Estimated by a model fitted to DFT

{"compound": "4H-SiC", "system": "silver-nitrogen pair (AgSi–NC)", "method": "ML-predicted HSE06 hybrid DFT", "remark": "shallow levels aren't counted", "transition level above valence band (0/-1) [eV]": 1.14}
{"compound": "zinc-blende GaAs", "space_group": "F-43m", "system": "chlorine-niobium pair (ClAs–NbGa)", "method": "estimated HSE06 hybrid DFT", "remark": "shallow levels aren't counted", "transition level above valence band (+1/0) [eV]": 0.94}
{"compound": "wurtzite BeO", "system": "antimony–vacancy pair moving on the beryllium sublattice, singly positive", "method": "ML-estimated HSE06 hybrid DFT", "migration barrier [eV]": 2.84}
{"compound": "anatase TiO2", "space_group": "I4_1/amd", "system": "chlorine-hydrogen pair (Cl_O–H_i)", "method": "ML-predicted HSE06 hybrid DFT", "remark": "shallow levels aren't counted", "transition level above valence band (+8/+4) [eV]": 0.7}
{"compound": "zinc-blende GaP", "space_group": "F-43m", "system": "sodium-vacancy pair (NaGa–VP)", "method": "ML-HSE06 hybrid DFT", "binding energy (positive if they attract) (Na_Ga(0) + v_P(+1) → Na_Ga–v_P(+1)) [eV]": 2.72}
{"compound": "theta-Al2O3", "system": "bromine-lithium pair (Br_O–Li_i)", "method": "surrogate HSE06 hybrid DFT", "binding energy (positive if they attract) (Br_O(+1) + Li_i(+1) → Br_O–Li_i(+2)) [eV]": -0.35}
{"compound": "monoclinic ZrO2", "space_group": "P2_1/c", "system": "gallium-potassium pair (Ga_Zr–K_i)", "method": "estimated HSE06 hybrid DFT", "remark": "shallow levels aren't counted", "transition level above valence band (+2/+1) [eV]": 0.37}
{"compound": "monoclinic HfO2", "system": "lanthanum-manganese pair (La_Hf–Mn_i)", "method": "surrogate HSE06 hybrid DFT", "remark": "shallow levels aren't counted", "transition level below conduction band (+4/+3) [eV]": 5.08}
{"compound": "zinc-blende SiGe", "space_group": "F-43m", "system": "aluminum-carbon pair (Al_Ge–C_i), modeled as an ordered alloy", "method": "ML-HSE06 hybrid DFT", "remark": "shallow levels aren't counted", "transition level above valence band (0/-1) [eV]": 0.51}
{"compound": "zinc-blende AlAs", "system": "interstitial selenium (Se_i) diffusion, doubly positive", "method": "estimated r2SCAN meta-GGA", "migration barrier [eV]": 1.33}
{"compound": "orthorhombic Si2N2O", "system": "chlorine–vacancy pair moving on the nitrogen sublattice, singly positive", "method": "surrogate HSE06 hybrid DFT", "migration barrier [eV]": 4.98}
{"compound": "zircon-type ZrSiO4", "system": "selenium–vacancy pair moving on the oxygen sublattice, doubly negative", "method": "estimated r2SCAN meta-GGA", "migration barrier [eV]": 4.3}
{"compound": "wurtzite ZnO", "space_group": "P6_3mc", "system": "sulfur-titanium pair (SO–TiZn)", "method": "ML-predicted HSE06 hybrid DFT", "binding energy (positive if they attract) (between neutral defects) [eV]": -0.08}
{"compound": "zinc-blende GaSb", "system": "interstitial tantalum (Ta_i) diffusion, triply positive", "method": "estimated r2SCAN meta-GGA", "migration barrier [eV]": 1.45}
{"compound": "w-AlN", "system": "carbon-manganese pair (C_Al–Mn_i)", "method": "ML-estimated HSE06 hybrid DFT", "remark": "shallow levels aren't counted", "transition level above valence band (-1/-2) [eV]": 4.51}
{"compound": "zircon-type HfSiO4", "system": "interstitial vanadium diffusion, singly positive", "method": "surrogate HSE06 hybrid DFT", "migration barrier [eV]": 0.84}
{"compound": "HfZrO4", "space_group": "Pc", "system": "yttrium-vacancy pair (YHf–VZr), modeled as an ordered alloy", "method": "ML-estimated HSE06 hybrid DFT", "remark": "shallow levels aren't counted", "transition level above valence band (-2/-3) [eV]": 1.91}
{"compound": "diamond cubic Si", "space_group": "Fd-3m", "system": "interstitial Cl next to interstitial Ni", "method": "estimated HSE06 hybrid DFT", "remark": "shallow levels aren't counted", "transition level above valence band (+1/0) [eV]": 1.02}
{"compound": "InP", "space_group": "F-43m", "system": "Pt migration by the interstitial mechanism, zinc-blende, charge 0", "method": "ML-predicted HSE06 hybrid DFT", "migration barrier [eV]": 0.79}
{"compound": "rutile GeO2", "system": "interstitial selenium (Se_i) diffusion, doubly positive", "method": "ML-predicted r2SCAN meta-GGA", "migration barrier [eV]": 1.3}
{"compound": "hexagonal La2O3", "system": "calcium-sodium pair (Ca_La–Na_i)", "method": "ML-predicted HSE06 hybrid DFT", "remark": "shallow levels aren't counted", "transition level above valence band (-1/-2) [eV]": 5.29}
{"compound": "diamond-cubic Ge", "system": "silicon-chlorine pair (Si_Ge–Cl_i)", "method": "surrogate HSE06 hybrid DFT", "binding energy (positive if they attract) (Si_Ge(0) + Cl_i(0) → Si_Ge–Cl_i(0)) [eV]": 0.22}
{"compound": "beta-Ga2O3", "system": "carbon-antimony pair (CGa–SbGa)", "method": "estimated HSE06 hybrid DFT", "remark": "shallow levels aren't counted", "transition level below conduction band (+3/+1) [eV]": 1.29}
{"compound": "alpha-quartz SiO2", "space_group": "P3221", "system": "vacancy of O next to interstitial Na", "method": "surrogate HSE06 hybrid DFT", "remark": "shallow levels aren't counted", "transition level below conduction band (0/-1) [eV]": 1.23}